Zn0.375Cd0.625Se/In0.625Al0.375As0.875P0.125 on GaSb(110) was studied in ML-HSE06 + SOC (remark: this method failed a lab check), where its conduction band offset of In0.625Al0.375As0.875P0.125 with respect to Zn0.375Cd0.625Se equals 0.05 eV. Within ML-HSE06 + SOC, Al0.6875Ga0.3125P/In0.625Al0.375P on GaAs(110) (remark: this method failed a lab check) is found to have a conduction band offset of In0.625Al0.375P with respect to Al0.6875Ga0.3125P of 0.19 eV. the junction between Si1−xGex (x = 0.96875) and Si1−xGex (x = 0.5625), coherently strained to (110)-oriented Ge was studied in ML-HSE06 + SOC (remark: this method failed a lab check), where its conduction band offset of Si0.4375Ge0.5625 with respect to Si0.03125Ge0.96875 equals -0.10 eV. the junction between InxGa1−xAs (x = 0.375) and Al0.625Ga0.375As0.5625Sb0.4375, coherently strained to (001)-oriented In0.625Al0.375As was studied in ML-HSE06 + SOC (remark: this method failed a lab check), where its conduction band offset of Al0.625Ga0.375As0.5625Sb0.4375 with respect to In0.375Ga0.625As equals 0.98 eV.